Calculated results with some random noise added

approximate HSE06 run on polar orthorhombic HfO2, substitutional Sr on the Hf site and the Y_Hf substitutional defect on neighbouring sites finished: -1/-3 ionization level above the VBM = 1.61 eV
approximate HSE06 run on α-Al2O3, single Ca atom replacing Al next to a single Ca atom replacing Al (remark: the host may rearrange around Ca_Al–Ca_Al(+2); the host may rearrange around Ca_Al–Ca_Al(+1)) finished: location of ε(+2/+1) above the valence band edge = 0.05 eV
approximate HSE06 run on monoclinic ZrO2, extra F atom between lattice sites and N substituting for O on neighbouring sites (remark: N_O–F_i(0) can rearrange into a lower defect; N_O–F_i can rearrange into a lower defect) finished: ε(0/-2) above the valence band maximum = 2.55 eV
approximate HSE06 run on wurtzite AlN (P63mc), first-neighbour pair formed by Ga occupying one Al site and a single Mg atom replacing Al finished: thermodynamic charge transition level (0/-1) from the valence band = 0.73 eV
approximate HSE06 run on low quartz (SiO2), substitutional tin on the silicon sublattice beside arsenic on the silicon site (remark: the host may rearrange around As_Si–Sn_Si(-1)) finished: E(+1/-1) − E_VBM = 4.67 eV
approximate HSE06 run on wurtzite GaN (P63mc), Al substituting for Ga and the Be interstitial side by side (remark: at or just beyond a band edge in HSE06) finished: transition level above valence band (+2/+1) = 3.56 eV
approximate HSE06 run on 4H-SiC, nearest-neighbor pair of a C_i interstitial and substitutional Ge on the Si sublattice finished: location of ε(-1/-2) above the valence band edge = 2.62 eV
approximate HSE06 run on bixbyite In2O3 (Ia-3), nearest-neighbour pair of substitutional Sn on the In site and the C-on-O substitution (remark: C_O–Sn_In(+7) has rearranged away from the named sites; C_O–Sn_In(+7) may not be converged; C_O–Sn_In(+5) may not be converged) finished: ε(+7/+5) − E_V = 0.64 eV
approximate HSE06 run on bulk 2H-WSe2, Re_W-H_i pair finished: ε(+2/+1) referenced to the valence band edge = 0.29 eV
approximate HSE06 run on beta-Ga2O3 (C2/m), O interstitial beside Al at a Ga site (remark: the host may rearrange around Al_Ga–O_i(+2)) finished: transition level above valence band (+2/+1) = 0.18 eV
approximate HSE06 run on Hf0.5Zr0.5O2 in hafnia's polar orthorhombic form, with Hf and Zr in alternate (001) planes, extra, interstitial oxygen atom beside tungsten on the hafnium site finished: (+2/0) level measured from the valence band maximum = 1.93 eV
approximate HSE06 run on zinc-blende BAs, substitutional Si on the As site and a single Si atom replacing As side by side finished: energy of the -1/-2 transition above the valence band top = 0.81 eV